Estimates for ideal, clean interfaces

surrogate r2SCAN+rVV10 run on P4/mmm CuAu(001) on Pmmm KAuO2(010) (remark: this method failed a lab check: work of separation) finished: work of separation = 0.33 J/m²
surrogate r2SCAN+rVV10 run on Ir(110) (Fm-3m)/SrCuAs(11-20) (P63/mmc) interface (remark: this method failed a lab check: work of separation) finished: work of separation = 3 J/m²